Estimated by a model fitted to DFT

With ML-estimated HSE06, we obtain for the Be_Hf-W_Hf complex in Hf0.5Zr0.5O2 in hafnia's polar orthorhombic form, with Hf and Zr in alternate (001) planes (remark: shallow levels aren't counted) a (+1/0) level measured from the valence band maximum of 1.04 eV.
With estimated HSE06, we obtain for substitutional O on the S site as a nearest neighbour of a single Sc atom replacing W in 2H-WS2 in P63/mmc (remark: shallow levels aren't counted) a transition level above valence band (-1/-2) of 0.74 eV.
Calculations on Mo on Be's site next to Sc on Be's site in wurtzite BeO with surrogate HSE06 (remark: shallow levels aren't counted) yield a transition level for -2/-3 relative to the VBM of 9.01 eV.
With estimated hybrid DFT (HSE06), we obtain for a complex of vanadium at an interstitial site and an In substitutional on Sn in alpha-tin monoxide (remark: shallow levels aren't counted) an E(+1/+2) - E_VBM of 0.58 eV.
Calculations on As on N's site next to Zn on Al's site in wurtzite AlN with ML-predicted HSE06 (remark: shallow levels aren't counted) yield a +1/0 ionization level above the VBM of 1.41 eV.
With surrogate HSE06, we obtain for a complex of Si in place of one Ti atom and a C_i interstitial in tetragonal SrTiO3 in I4/mcm (remark: shallow levels aren't counted) a position of the +2/+1 level above the VBM of 2.53 eV.
With surrogate HSE06, we obtain for a sodium interstitial beside substitutional carbon on the oxygen sublattice in bixbyite In2O3 in Ia-3 (remark: shallow levels aren't counted) a ε(+5/+3) referenced to the valence band edge of 1.89 eV.
Calculations on the 1NN complex of the Cr interstitial with an extra K atom between lattice sites in 4H-SiC with surrogate HSE06 (remark: shallow levels aren't counted) yield a transition level above valence band (+3/+2) of 0.52 eV.
Calculations on a single Nb atom replacing Zn next to the C-on-O substitution in wurtzite ZnO in P63mc with surrogate HSE06 (remark: shallow levels aren't counted) yield a ε(+3/+2) above the valence band maximum of 0.41 eV.
Calculations on the Ge-on-Si substitution next to Sc substituting for Si in α-quartz SiO2 with ML-predicted HSE06 (remark: shallow levels aren't counted) yield a transition level above valence band (+1/0) of 0.36 eV.
With ML-predicted HSE06, we obtain for N substituting for O and the C-on-Zr substitution on neighbouring sites in monoclinic ZrO2 in P21/c (remark: shallow levels aren't counted) a thermodynamic -3/-5 level above the valence band of 5.18 eV.
With ML-HSE06, we obtain for an extra Fe atom between lattice sites paired with the Ta_Hf substitutional defect at nearest-neighbour distance in ferroelectric orthorhombic HfO2 (remark: shallow levels aren't counted) a +4/+3 level, VBM-referenced of 1.58 eV.
With ML-predicted HSE06, we obtain for P on Si's site next to interstitial Si in Si-I (remark: shallow levels aren't counted) a ε(+3/+1) above the valence band maximum of 0.03 eV.
Calculations on the 1NN complex of Be substituting for Ge with substitutional N on the O site in α-quartz GeO2 in P3121 with ML-HSE06 (remark: shallow levels aren't counted) yield a transition level for +1/0 relative to the VBM of 2.32 eV.
Calculations on one Cr atom in an interstitial position paired with Na occupying one Ti site at nearest-neighbour distance in anatase TiO2 in I41/amd with ML-estimated HSE06 (remark: shallow levels aren't counted) yield an energy of the +3/+1 transition above the valence band top of 1.41 eV.
With ML-predicted HSE06, we obtain for substitutional rhenium on the gallium sublattice beside a Lu_Ga substitution in monoclinic Ga2O3 (remark: shallow levels aren't counted) a transition level for +3/+2 relative to the VBM of 1.44 eV.
With ML-HSE06, we obtain for a nearest-neighbor pair of an O atom occupying an Al site and a La atom occupying an Al site in alpha-Al2O3 in R-3c (remark: shallow levels aren't counted) a -1/-2 level relative to the VBM of 4.92 eV.
With ML-HSE06, we obtain for the Hf_Y-Mo_Y pair in bixbyite Y2O3 (remark: shallow levels aren't counted) a ε(+4/+3) referenced to the valence band edge of 1.58 eV.
With ML-predicted HSE06, we obtain for the Si-on-Sc substitution next to a single Cl atom replacing O in cubic Sc2O3 (remark: shallow levels aren't counted) a transition level above valence band (+2/0) of 4.7 eV.
With ML-predicted HSE06, we obtain for one Al atom in place of a host Si atom and one Ni atom in an interstitial position side by side in HfSiO4 in I41/amd (remark: shallow levels aren't counted) a ε(-1/-3) above the valence band maximum of 6.95 eV.
Calculations on a complex of the Te_Sb substitutional defect and one Ge atom in place of a host Ga atom at nearest-neighbour separation in zinc-blende GaSb in F-43m with ML-HSE06 (remark: shallow levels aren't counted) yield an energy of the +2/0 transition above the valence band top of 0.53 eV.
With ML-estimated HSE06, we obtain for the nearest-neighbour pair of C at a site normally held by P and the V_Ga defect in zinc-blende GaP (remark: shallow levels aren't counted) a transition level above valence band (0/-1) of 0.84 eV.
Calculations on substitutional Mg on the Zn site in the first coordination shell of one Sr atom in place of a host Zn atom in crystalline InGaZnO4, with Ga and Zn ordered in rows with ML-predicted HSE06 (remark: shallow levels aren't counted) yield a (+1/0) level measured from the valence band maximum of 0.19 eV.
With ML-estimated HSE06, we obtain for a vacancy left by a missing Ga atom in the first coordination shell of a vacancy left by a missing Ga atom in wurtzite GaN in P63mc (remark: shallow levels aren't counted) a ε(0/-1) above the valence band maximum of 1.6 eV.
With estimated HSE06, we obtain for Be at a site normally held by Mg adjacent to an interstitial Mn atom in MgO in Fm-3m (remark: shallow levels aren't counted) a ε(+4/+3) referenced to the valence band edge of 0.8 eV.
Calculations on Ca on Ge's site next to interstitial F in SiGe, ordered as zinc blende (the real alloy is random) with ML-HSE06 (remark: shallow levels aren't counted) yield a ε(+1/0) referenced to the valence band edge of 0.39 eV.
With estimated HSE06, we obtain for the nearest-neighbour configuration of one Sc atom in place of a host W atom and substitutional Be on the W site in bulk 2H-WSe2 (remark: shallow levels aren't counted) a ε(-2/-3) above the valence band maximum of 1.25 eV.
With ML-HSE06, we obtain for a complex of oxygen substituting for nitrogen and a Cl_i interstitial in sinoite (Si2N2O) (remark: shallow levels aren't counted) a location of ε(0/-2) above the valence band edge of 5.24 eV.
With surrogate HSE06, we obtain for the Mg-on-B substitution directly beside the Cr interstitial in hexagonal BN (remark: shallow levels aren't counted) a thermodynamic charge transition level (0/-1) from the valence band of 4.96 eV.
With surrogate HSE06, we obtain for Ni at an interstitial site in the first coordination shell of N at an interstitial site in diamond (remark: shallow levels aren't counted) a position of the +1/0 level above the VBM of 1.91 eV.
Calculations on the C_Ge-Cl_i complex in Ge-I with ML-predicted HSE06 (remark: shallow levels aren't counted) yield a transition level above valence band (+1/0) of 0.59 eV.
Calculations on an empty O lattice site in the first coordination shell of the Se-on-O substitution in hexagonal La2O3 with ML-estimated HSE06 (remark: shallow levels aren't counted) yield a 0/-2 thermodynamic level (from VBM) of 4.96 eV.